Surrogate-model predictions

θ-Al2O3, Be on Al's site next to Sn on Al's site by ML-HSE06 -> binding energy (positive if they attract) (between neutral defects) 4.86 eV
α-GaN, Li at an interstitial site adjacent to a vacant N site by surrogate HSE06 -> binding energy (positive if they attract) (v_N(0) + Li_i(+1) → v_N–Li_i(+1)) 0.51 eV